Surrogate-model predictions

Crystal, Space group, System, Theory, Remark, Result
wurtzite AlN, P63mc, Nb on Al's site next to Sc on Al's site, ML-predicted HSE06, -, E_bind for Nb_Al[-1] + Sc_Al[0] -> (Nb_Al-Sc_Al)[-1] (energy cost of separating the pair) 0.49 eV
2H-WSe₂, -, Na–N defect pair (Na_W–Nᵢ), ML-estimated HSE06, -, E_bind for neutral pair from neutral constituents (energy cost of separating the pair) 2.4 eV
Si, -, As–Cu defect pair (As_Si–Cuᵢ), ML-HSE06, shallow levels aren't counted, (+2/+1) defect level above the top of the valence band 0.57 eV
ZrSiO4, I41/amd, B on Zr's site next to a vacancy of O, estimated HSE06, shallow levels aren't counted, (-1/-2) defect level above the top of the valence band 5.91 eV
4H-SiC, -, S–Zn defect pair (S_C–Zn_C), surrogate HSE06, -, E_bind for S_C[+2] + Zn_C[0] -> (S_C-Zn_C)[+2] (energy cost of separating the pair) 0.47 eV
zinc-blende GaAs, F-43m, In on Ga's site next to interstitial Cl, surrogate HSE06, -, E_bind for neutral pair from neutral constituents (energy cost of separating the pair) 0.12 eV
B3 AlAs, -, Ag on Al's site next to Br on As's site, ML-HSE06, shallow levels aren't counted, (-1/-2) defect level above the top of the valence band 2.09 eV
NiSi, Pnma, "vacancy-assisted diffusion of substitutional H on Ni sites, orthorhombic", ML-estimated r2SCAN, -, migration barrier 1.5 eV